According to ML-DFT-r2SCAN, SrCdB8O14 (space group Pmn2_1) has a r2SCAN band gap without spin-orbit coupling of 5.38 eV.

At the ML-DFT-r2SCAN level, Rb2ReH9 (space group P-1) shows a r2SCAN band gap without spin-orbit coupling of 5.37 eV.